These calculated values have been blurred a little, so none is exact

Within approximate HSE06 hybrid DFT, a H interstitial paired with a C substitutional on O in monoclinic zirconium(IV) oxide (remark: C_O–H_i(+7) may not be converged; C_O–H_i(+5) may not be converged) is found to have a transition level below conduction band (+7/+5) of 3.25 eV.
A H interstitial paired with Pt at a substitutional site in Si (elemental silicon) was studied in approximate HSE06 hybrid DFT, where its transition level below conduction band (0/-1) equals 0.15 eV.
Within approximate HSE06 hybrid DFT, Ca on Y's site in cubic Y2O3 (space group Ia-3) (remark: the host may rearrange around Ca_Y(+1)) is found to have a transition level below conduction band (+1/0) of 5.85 eV.
Within approximate HSE06 hybrid DFT, Fe on Ga's site next to a vacancy of Ga in wurtzite GaN (space group P63mc) is found to have a transition level below conduction band (0/-1) of 1.48 eV.